Estimates, from a fitted model

For each compound: ML-estimated energy gap [electron-volts]; ML-estimated polycrystalline bulk modulus [GPa]; ML-estimated shear modulus [gigapascals]; ML-estimated heat of formation [eV/atom]; ML-estimated volume per atom [Å³]
Cu2HgSe2O5 2.6 42.3 19.1 -0.70 14.5
TmNb6AsO19 3.6 143 57 -2.80 12.9
KGa0.8Si0.2Se2 2.5 24.1 12.1 -1.10 28
Sb0.2Sn0.8Ge7 0.49 68 40.5 0.02 24
CuBe2CrTe4 0.69 54 25.8 -0.35 23
ZrS0.84Te1.16 0.66 34.4 21.9 -1.34 27
Ga2Hg3S6 2.2 41.6 19.0 -0.53 23
Y0.3La1.7CdS4 [I-43d, cubic] 2.5 69 28.0 -1.98 24
ordered K0.5Na1.5Se [C2/m, monoclinic] 2.5 23.6 13.5 -1.26 27
SrY2ZnO5 4.8 132 70 -3.28 13.2
Cs2Hg2PdI8 1.8 11.2 5.7 -0.77 42
NbCu6PS8 2.0 68 27.3 -0.53 18.7
Ag0.4Na0.6F 4.4 55 21.0 -2.20 13.5
AlAs0.1Sb0.9 1.6 58 31.7 -0.29 28
I2Pb3Se2 1.4 25.1 12.4 -0.53 34
In2SnTe3 0.46 31.2 16.6 -0.37 31